formula; symmetry; method; remark; result
Ca3GeSe2Te2; No. 8; ML-r²SCAN+rVV10; -; predicted band gap E_g 1.16 eV
SrxCa1−xHfO3 (x = 0.5)/KNbO3 heterojunction, pseudomorphic on KTaO3(001); -; an ML model of a dielectric-dependent hybrid + SOC; this method failed a lab check; VBO (Sr0.5Ca0.5HfO3 − KNbO3) -0.40 eV
WFe5Nb6; No. 71; ML-DFT-r2SCAN; -; shear modulus μ 67 GPa
NbNi2Cu3O6; No. 12; ML-r²SCAN+U; -; ΔH_f -1.48 eV/atom
PdSi/a-HfO2; -; ML-DFT-r2SCAN; a learned potential made the glass; unrelaxed interfacial separation energy per unit area 1.58 J m⁻²
β-Al0.25In0.25Ga1.5O3/β-Al1.5In0.5O3 on β-Al1.25In0.25Ga0.5O3(010); -; an ML model of a dielectric-dependent hybrid + SOC; this method failed a lab check; VBO (β-Al0.25In0.25Ga1.5O3 − β-Al1.5In0.5O3) 0.27 eV
a-SiO2/a-HfO2 heterostructure with a ternary oxide interlayer of 75 cation% Be and 25 cation% In; -; ML-DFT-r2SCAN; "a learned potential made the glass; this method failed a lab check; the HfO2 is largely crystalline"; ΔV_th 0.057 V
film of Cu(111) [Fm-3m] on GeC(110) [F-43m]; -; ML-r²SCAN+rVV10 with HSE06 band edges; this method failed a lab check; n-SBH 1.03 eV